Predictions of a model fitted to DFT (not simulated directly).

With ML-HSE06, we obtain for francium bismuth copper fluoride (Fr2BiCu3F11) [Cm, No. 8] an ε_inf of 2.53.
With ML-r2SCAN, we obtain for NaAlO2 (sodium aluminum dioxide) [R-3m, No. 166] an electronic contribution to the dielectric constant from r2SCAN of 2.82.
With ML-r2SCAN, we obtain for Si16C15P [Pm, No. 6] an electronic contribution to the dielectric constant from r2SCAN of 7.08.
Calculations on indium gallium sulfide (In3GaS6) [Cmc21, No. 36] with ML-HSE06 yield an ε_inf of 6.29.
With ML-HSE06, we obtain for Li6BeO4 [Pm] an ε_inf of 2.70.
With ML-r²SCAN and r²SCAN+rVV10, we obtain for potassium yttrium niobium oxide (KY2NbO6) [P-1, No. 2] an ε_inf of 3.68.
Calculations on AgMg2GaSe4 [Pmn21] with ML-r2SCAN yield an electronic contribution to the dielectric constant from r2SCAN of 5.43.
With ML-HSE06, we obtain for MgSbAsO6 [P-31c, No. 163] an ε_inf of 3.41.
Calculations on Sn3Te6Br4O18F2 [Pc, No. 7] with ML-HSE06 yield an ε_inf of 3.94.
With ML-r2SCAN, we obtain for sodium lithium lead fluoride (NaLiPbF4) [I-4, No. 82] an ε_inf of 2.55.
With ML-r2SCAN, we obtain for RuOS [P213, No. 198] an electronic contribution to the dielectric constant from r2SCAN of 16.1.
Calculations on SiO(SeO3) [P21/c] with ML-HSE06 yield an ε_inf of 2.84.
With ML-r2SCAN, we obtain for Sb2ZnBr4 [I-42m, No. 121] an electronic contribution to the dielectric constant from r2SCAN of 4.98.
With ML-r²SCANh, we obtain for Y2CdGeO6 [I-4m2, No. 119] an ε_inf of 3.65.
Calculations on CTiO3 [P-4, No. 81] with ML-r2SCAN yield an electronic contribution to the dielectric constant from r2SCAN of 4.98.
With ML-r²SCAN+U+rVV10 and HSE06, we obtain for silver manganese chloride (Ag2MnCl4) [I-42m, No. 121] an ε_inf of 3.13.
With ML-HSE06, we obtain for strontium zinc fluoride (Sr2ZnF6) [Cmce, No. 64] an ε_inf of 2.17.
Calculations on NH4(HF)7F [P21/c, No. 14] with ML-r2SCAN yield an ε_inf of 1.87.
With ML-HSE06, we obtain for AgZn2PO4 [I222] an ε_inf of 3.52.
With ML-r2SCAN, we obtain for MgZnSn2(SO4)6 [R3, No. 146] an ε_inf of 2.63.
Calculations on magnesium mercury zinc selenide (MgHgZn2Se4) [I-42m, No. 121] with ML-r²SCAN and r²SCAN+rVV10 yield an ε_inf of 6.51.
Calculations on magnesium scandium gallium oxide (MgScGaO4) [P2/c, No. 13] with ML-r²SCAN+U and HSE06 yield an ε_inf of 3.52.
Calculations on calcium zirconium gallium oxide (Ca3Zr7Ga2O20) [Pc, No. 7] with ML-r2SCAN yield an electronic contribution to the dielectric constant from r2SCAN of 4.28.
Calculations on Ba9Al3GaBi3As7 [Cmcm] with ML-r2SCAN yield an electronic contribution to the dielectric constant from r2SCAN of 9.6.